Properties predicted by machine learning for materials that may not exist

1. Rh(111) on Sr-ended SrHfO3(010) (orthorhombic perovskite structure): ML-r2SCAN+rVV10 with HSE06 band edges n-type barrier height 2.8 eV
2. MgF<sub>2</sub>(110) (rutile type)–Sb(0001) interface: ML-r2SCAN+rVV10 with HSE06 band edges n-type barrier height 2.9 eV
3. Sr-ended SrHfO<sub>3</sub>(010) (orthorhombic perovskite type)–La(001) interface: ML-r2SCAN+rVV10 with HSE06 band edges n-type barrier height 1.0 eV
4. Re(0001) on MgCO3(10−14) (calcite structure): ML-r2SCAN+rVV10 with HSE06 band edges n-type barrier height 2.6 eV
5. YOF(0001) (rhombohedral oxyfluoride type)–CuAu(101) interface: ML-r2SCAN+rVV10 with HSE06 band edges n-type barrier height 3.6 eV
6. Na<sub>2</sub>O(111) (antifluorite type)–CuAu(101) interface: ML-r2SCAN+rVV10 with HSE06 band edges n-type barrier height 2.6 eV
7. Si<sub>2</sub>N<sub>2</sub>O(010) (sinoite type)–Fe(110) interface: ML-r2SCAN+rVV10 with HSE06 band edges n-type barrier height 3.9 eV
8. Sr<sub>2</sub>TiO<sub>4</sub>(001) (K2NiF4 type)–Fe(110) interface: ML-r2SCAN+rVV10 with HSE06 band edges n-type barrier height 0.0 eV